ML estimates for real and hypothetical materials (not first-principles results)

film of ErAuSn (110) on CdBr2 (0001) [4H polytype] by ML-r2SCAN+rVV10 with HSE06 band edges (remark: 4f levels left out) -> band offset VBM(film) − VBM(substrate) 3.79 eV
Ta (110)/Mo-terminated Mo2B (001) (CuAl2 type) stack by ML-r2SCAN+rVV10 (remark: this method failed a lab check) -> work of separation 5.45 J/m^2